Q: What does ML-r²SCAN+rVV10 with HSE06 band edges give for the Fm-3m CaO(100)/R-3c GaF3(10-14) heterojunction?
A: The hole barrier from the film into the substrate is 4.83 eV.

Q: What does ML-r²SCAN+rVV10 with HSE06 band edges give for the Fm-3m Na2O(111)/R-3 NiTiO3(10-11) heterojunction?
A: The hole barrier from the film into the substrate is 0.93 eV.

Task: estimate the ML-r²SCAN+rVV10 with HSE06 band edges result for the P213 RuSi(110)/P21/m ZrS3(001) heterojunction.
Answer: hole barrier from the film into the substrate 1.29 eV

Q: What does ML-r²SCAN+rVV10 with HSE06 band edges give for the C2/c Ta2O5(100)/Fm-3m PbTe(111) heterojunction?
A: The hole barrier from the film into the substrate is -4.31 eV.

Q: What does ML-r²SCAN+rVV10 with HSE06 band edges give for Pnma YScO3(100) on Cmc21 Bi2SiO5(110)?
A: The hole barrier from the film into the substrate is -0.14 eV.

Task: estimate the ML-r²SCAN+rVV10 with HSE06 band edges result for the P41212 MgAs4(101)/Pm-3m SrTiO3(110) heterojunction.
Answer: hole barrier from the film into the substrate 2.62 eV

Task: estimate the ML-r²SCAN+rVV10 with HSE06 band edges result for the Pmc21 AlInN2(010) [wurtzite (10-10)]/R-3 Y6WO12(11-20) heterojunction.
Answer: hole barrier from the film into the substrate 0.99 eV

Task: estimate the ML-r²SCAN+rVV10 with HSE06 band edges result for the R-3m KLaS2(10-14)/P63/mmc MoTe2(0001) heterojunction, coincidence cell 2.
Answer: hole barrier from the film into the substrate -0.49 eV